Please note that all values here are machine-learned estimates of the indicated method's results, not actual calculations or measurements. Some random noise has been added.

ML-predicted hybrid DFT (HSE06) binding energy (neutral pair from neutral constituents, positive if bound) for the P-B pair (P_F–B_Ca) in fluorite calcium difluoride: 6.53 eV.
When the (Al(i)–Li(i)) defect complex in cubic zinc telluride is treated with ML-predicted hybrid DFT (HSE06), the pairing energy for neutral defects (positive if bound) is 0.44 eV.
The ML-predicted hybrid DFT (HSE06) functional places the E_bind (positive = bound) for neutral pair from neutral constituents for the Ti_B-C_As associate in cubic BAs at about 3.4 eV.
Checked the ML-predicted hybrid DFT (HSE06) binding energy (positive if they attract) (between neutral defects) for a defect pair of a Na dopant on a Hf site and a Hf vacancy defect (Na(Hf)–Vac(Hf)) in m-HfO2 and got 0.3 eV.
Here the binding energy (positive if they attract) (between neutral defects) for the copper–iron complex (Cu_i–Fe_Ga) in zincblende GaSb (F-43m) is given by ML-predicted hybrid DFT (HSE06) as about 1.1 eV.
The ML-predicted hybrid DFT (HSE06) value of the binding energy of the complex for neutral pair from neutral constituents (energy cost of separating the pair) for the (In_La–P_La) defect complex in rhombohedral perovskite lanthanum aluminate is 1.2 eV.
For the S_O-La_Sc associate in C-type Sc2O3, the binding energy Eb (neutral pair from neutral constituents, energy cost of separating the pair) expected from ML-predicted hybrid DFT (HSE06) is 0.6 eV.
We consider the iron-carbon pair (Fe_Ga–Cᵢ) in wurtzite gallium(III) nitride (P6₃mc, #186), for which the ML-predicted hybrid DFT (HSE06) binding energy (positive if they attract) (between neutral defects) is about 2.94 eV.
For Zr on Be's site next to interstitial Li in wurtzite BeO (P63mc), ML-predicted hybrid DFT (HSE06) gives the binding energy (energy cost of separating the pair) for neutral defects as 0.2 eV.
The table lists the ML-predicted hybrid DFT (HSE06) binding energy (positive if they attract) (between neutral defects) for a pair made of a substitutional Bi impurity at the Al site and a substitutional Sc impurity at the La site in rhombohedral LaAlO3 (R-3c) as about 1.41 eV.
Density functional theory with ML-predicted hybrid DFT (HSE06) puts the E_bind for neutral pair from neutral constituents (> 0 is attractive) for the P_O–Pd_i complex in C-type yttrium sesquioxide at about 4.9 eV.
For a system consisting of the C_i–Se_O complex in tetragonal ZrSiO4 (zirconium(IV) silicate) (I4_1/amd), the ML-predicted hybrid DFT (HSE06) E_bind (energy released on pairing) for neutral defects is about 0.6 eV.
The ML-predicted hybrid DFT (HSE06) complex binding energy (neutral defects, positive means attraction) for Ni on Zr's site next to interstitial Pt in monoclinic ZrO2 (P21/c) is 5.2 eV.
This section concerns the first-neighbour pair formed by a single oxygen adatom and one lithium atom adsorbed on the sheet in 1L-MoTe2, whose pair dissociation energy (energy needed to split the neutral pair into isolated neutral defects) in ML-predicted hybrid DFT (HSE06) is 1.3 eV.
